# Learned estimates of DFT results for known or invented materials (not calculations)

[ML-r2SCAN] PdY4Zn3 (P4/mmm, No. 123), (100) facet: surface energy = 1.37 J/m²
[ML-r2SCAN] Th3Mn2Ge7 (Cmmm): predicted band gap Eg = 0.00 eV
[ML-r²SCAN+rVV10 with HSE06 band edges] HfSe3 (001) on top of Sm2O2S (01-11) (remark: 4f levels left out): VBO (HfSe3 relative to Sm2O2S) = 0.08 eV
[an ML model of a learned potential] amorphous Ga8As39Sb19Te34 (at.%): mass density ρm = 5.49 g/cc
[ML-r2SCAN] Mn5Na4O12 (C2, No. 5): bulk elastic modulus = 91 GPa
[ML-r²SCAN+rVV10 with HSE06 band edges] Pd(001) on CdF2(110) (fluorite structure): Schottky barrier height for electrons = 1.24 eV
[ML-HSE06] Nb7Se12 (C2/m, No. 12): predicted band gap Eg = 0.00 eV
[ML-PBEsol+SOC] AuP2PdSr2 (Fmm2, No. 42): electrical resistivity at 300 K = 33.4 micro-ohm cm
[an ML model of a dielectric-dependent hybrid+SOC] junction between β-AlGa0.75In0.25O3 and β-Al0.75In0.5Ga0.75O3 on β-Ga2O3(001) (remark: this method failed a lab check): VBO (β-AlIn0.25Ga0.75O3 relative to β-Al0.75In0.5Ga0.75O3) = -0.26 eV
[ML-r2SCAN] HoIrSi3 (I4mm, No. 107), (110) facet: vacuum work function = 4.27 eV
[ML-HSE06] lanthanum gallate (Pnma, No. 62), carbon replacing gallium (remark: further charges may be stable): (+1/0) thermodynamic transition level above the valence band edge = 4.49 eV
[ML-r2SCAN] yttrium fluoroselenide (P-6m2, No. 187): static εr = 15.0
[ML-PBEsol] AcHf2Al3Rh5 (P4/mmm): electrical resistivity at 300 K = 22.7 micro-ohm cm
[ML-r²SCAN with HSE06 band edges] ZrVSi/Ge (100) metal-semiconductor junction (remark: this method failed a lab check): Schottky barrier height for electrons = 0.45 eV
[ML-HSE06+SOC] MgSe0.0625Te0.9375/In0.8125Al0.0625Ga0.125Sb on InSb(110) (remark: this method failed a lab check): CBO (In0.8125Al0.0625Ga0.125Sb relative to MgSe0.0625Te0.9375) = -1.21 eV
[ML-r²SCAN+rVV10] amorphous SiO2–TiO2–ZrO2 (68 mol% SiO2, 22 mol% TiO2, 10 mol% ZrO2) (remark: a learned potential made the glass): ΔEf = -3.09 eV per atom
[ML-r²SCAN+rVV10] amorphous (ZnO)0.851(Al2O3)0.098(B2O3)0.052 (remark: a learned potential made the glass): ΔEf = -1.97 eV per atom
[ML-r²SCAN with HSE06 band edges] olivine-type Ca2Se4Si, calcium on the silicon site, at the chemical potential limit most favorable to the defect (remark: further charges may be stable): formation energy with the Fermi level at midgap = 1.95 eV
[ML-HSE06] ErO9Ti3Y (C2/m, No. 12) (remark: 4f levels left out): predicted band gap Eg = 4.45 eV
[ML-HSE06+SOC] junction between Al0.3125In0.6875P and Ga0.1875Al0.8125As on InP(110) (remark: this method failed a lab check): CBO (Al0.8125Ga0.1875As relative to In0.6875Al0.3125P) = 0.18 eV
[ML-r²SCAN+rVV10] amorphous Ag81La19 (at.%) (remark: a learned potential made the glass): Young's modulus = 49.8 GPa
[ML-r²SCAN, quasi-harmonic to first order] Ba7YCu4Ge5 (Cmme): average linear CTE at 300 K (r2SCAN) = 16.1 ppm/K
[ML-r2SCAN] Al6Dy6Ho6MgRh (P3m1, No. 156): formation energy per atom = -0.44 eV per atom
[ML-r²SCAN+rVV10] TmOI (001) grown on TiAlN2 (001) [rock salt (100)] (remark: this method failed a lab check): work of separation per unit area = 0.58 J/m²
[ML-r²SCAN on a learned potential's paths] sodium thiophosphate (Pmn21, No. 31), sodium diffusion via vacancies, ion charge: 1, path: the easiest: Em = 0.25 eV
[ML-r2SCAN] amorphous Fe9Si91 (at.%, 2.297 g/cm3) (remark: a learned potential made the glass): ε(0) = 17.9
[ML-r²SCAN+rVV10 with HSE06 band edges] ThSiO4 (100) on top of InP (111)A, lattice match 4: VBO (ThSiO4 relative to InP) = -3.53 eV
[ML-r2SCAN] Gd on F-terminated diamond(111): interfacial energy = -6.37 J/m²
[ML-r2SCAN] HLaSe (P-6m2, No. 187): formation energy per atom = -1.76 eV per atom
[ML-r2SCAN] C3Mg2Ti (P4/mmm, No. 123): bulk elastic modulus = 134 GPa
[ML-r²SCAN+rVV10] ScCl3 (R-3), at 300 K: lattice contribution to thermal conductivity in the isotopically pure limit = 2.45 W m⁻¹ K⁻¹
[ML-HSE06+SOC] junction between GaP0.125As0.875 and Ga0.4375In0.5625As on In0.5Al0.5As0.3125P0.6875(110) (remark: this method failed a lab check): CBO (In0.5625Ga0.4375As relative to GaAs0.875P0.125) = -0.22 eV